Estimates for ideal, clean interfaces

With ML-predicted r2SCAN+rVV10, we obtain for hexagonal NbN(10-10) with a cubic SrHg(100) overlayer a work of separation of 2.21 J m⁻².
With ML-predicted r2SCAN+rVV10, we obtain for Fm-3m Cu(100) on R-3m NaHoS2(10-14) (remark: this method failed a lab check: work of separation) a work of separation of 1.18 J m⁻².
Calculations on orthorhombic CaSO4(001) with a fcc Pt(100) overlayer with ML-predicted r2SCAN+rVV10 (remark: this method failed a lab check: work of separation) yield a work of separation of 0.47 J m⁻².
With ML-predicted r2SCAN+rVV10, we obtain for hexagonal Ho(10-10) with a cubic LuRh2(100) overlayer a work of separation of 3.91 J m⁻².
With ML-predicted r2SCAN+rVV10, we obtain for cubic ZnS(110) with a fcc Rh(111) overlayer (remark: this method failed a lab check: work of separation) a work of separation of 1.8 J m⁻².
Calculations on orthorhombic NaAlF4(010) with a rocksaline MgMoN2(10-10) overlayer with ML-predicted r2SCAN+rVV10 yield a work of separation of 0.35 J m⁻².
With ML-predicted r2SCAN+rVV10, we obtain for R3m NiS(02-21) on P4/mmm TiAl(101) a work of separation of 3.12 J m⁻².
With ML-predicted r2SCAN+rVV10, we obtain for rhombohedral LiPb(10-11) with a tetragonal Co2B(110) overlayer a work of separation of 2.77 J m⁻².
With ML-predicted r2SCAN+rVV10, we obtain for trigonal MgBr2(0001) with an orthorhombic BaAu2P4(011) overlayer a work of separation of 0.22 J m⁻².
With ML-predicted r2SCAN+rVV10, we obtain for cubic LiZn(100) with a cubic TiN(100) overlayer a work of separation of 2.04 J m⁻².
With ML-predicted r2SCAN+rVV10, we obtain for R-3m MoB2(10-14) on Pnma CaZrO3(001) (remark: this method failed a lab check: work of separation) a work of separation of 1.71 J m⁻².
Calculations on the aluminium diboride-structured YB2(10−11)/Zr(0001) interface with ML-predicted r2SCAN+rVV10 (remark: this method has passed no lab check, and failed one on pairs that react) yield a work of separation of 3.16 J m⁻².
Calculations on C15 ScNi2(100) with a rhombohedral Pt2Te3(0001) overlayer with ML-predicted r2SCAN+rVV10 yield a work of separation of 2.06 J m⁻².
Calculations on P-6m2 TaN(10-10) on I4/mcm V5Si3(100) with ML-predicted r2SCAN+rVV10 yield a work of separation of 3.8 J m⁻².
With ML-predicted r2SCAN+rVV10, we obtain for Pm-3n Nb3Au(100) on Fm-3m Li2Se(111) (remark: this method failed a lab check: work of separation) a work of separation of 1.2 J m⁻².
With ML-predicted r2SCAN+rVV10, we obtain for tetragonal Ta2Se(001) with an orthorhombic Ni3B(001) overlayer a work of separation of 1.53 J m⁻².
With ML-predicted r2SCAN+rVV10, we obtain for hexagonal V2AlC(0001) with a kagome CoSn(10-10) overlayer a work of separation of 4.18 J m⁻².
Calculations on Pm-3m TmIn3(110) on Fd-3m MgCu2(100) with ML-predicted r2SCAN+rVV10 yield a work of separation of 2.17 J m⁻².
Calculations on P63/mmc Nb4AlC3(0001) on P6/mmm BaAg5(11-21) with ML-predicted r2SCAN+rVV10 yield a work of separation of 2.57 J m⁻².
Calculations on monoclinic TaTe2(20-1) with a tetragonal ZrS(001) overlayer with ML-predicted r2SCAN+rVV10 yield a work of separation of 0.52 J m⁻².
With ML-predicted r2SCAN+rVV10, we obtain for cubic OsSi(100) with a trigonal BiPO4(10-10) overlayer a work of separation of 1.85 J m⁻².
Calculations on tetragonal ZrSiSe(001) with a cubic Ta3Al2C(100) overlayer with ML-predicted r2SCAN+rVV10 yield a work of separation of 1.64 J m⁻².
With ML-predicted r2SCAN+rVV10, we obtain for orthorhombic PbCl2(001) with a cubic Nb3Sn(111) overlayer (remark: this method failed a lab check: work of separation) a work of separation of 1.4 J m⁻².
With ML-predicted r2SCAN+rVV10, we obtain for rock-salt NiO(100) with a hexagonal BeO(10-10) overlayer a work of separation of 0.98 J m⁻².